Surrogate-model predictions

| Compound | Method | Remark | Work of separation [J/m²] |
|---|---|---|---|
| rhombohedral Zr$_{3}$O(0001) with a cubic ScPd$_{3}$(100) overlayer | ML-estimated r²SCAN+rVV10 | - | 4.52 |
| bcc Cr(111) with a hexagonal NbSi$_{2}$(0001) overlayer | ML-estimated r²SCAN+rVV10 | - | 3.86 |
| Cmcm YSi(111) on P63/m Nb3S4(10-10) | ML-estimated r²SCAN+rVV10 | - | 1.99 |
| NiAl(110) on N-ended Ti3AlN(111) (antiperovskite structure) | ML-estimated r²SCAN+rVV10 | this method has passed no lab check, and failed one on pairs that react | 2.76 |
| RuAl(110)/NiSi(111) interface | ML-estimated r²SCAN+rVV10 | this method has passed no lab check, and failed one on pairs that react | 4.23 |
| Fm-3m ScS(100) on Fm-3m HfN(100) | ML-estimated r²SCAN+rVV10 | - | 0.94 |
| tetragonal Sm$_{2}$O$_{2}$Te(103) with a hexagonal Nb$_{3}$Se$_{4}$(10-10) overlayer | ML-estimated r²SCAN+rVV10 | this method failed a lab check: work of separation | 1.04 |
| trigonal PtSe$_{2}$(0001) with a cubic CoSi(111) overlayer | ML-estimated r²SCAN+rVV10 | - | 2.18 |